Rough figures, taken from calculations and perturbed at random

With approximate HSE06, we obtain for a vacant Hf site beside Ta substituting for Hf in Hf0.5Zr0.5O2 in hafnia's polar orthorhombic form, with Hf and Zr in alternate (001) planes (remark: Ta_Hf–v_Hf(-4) may not be converged) a -3/-4 transition level relative to the CBM (downward) of 0.07 eV.

With approximate HSE06, we obtain for La on Hf's site next to interstitial H in monoclinic HfO2 a distance of the 0/-2 level below the conduction band of 1.53 eV.